Within ML-r2SCAN+rVV10 with HSE06 band edges, a cubic YMg(100)/trigonal CaZn2As2(0001) stack (remark: this method failed a lab check) is found to have an electron barrier of 0.6 eV.
Within ML-r2SCAN+rVV10 with HSE06 band edges, a hexagonal TaSi2(0001)/monoclinic La2Si2O7(001) stack (remark: this method failed a lab check) is found to have an electron barrier of 2.8 eV.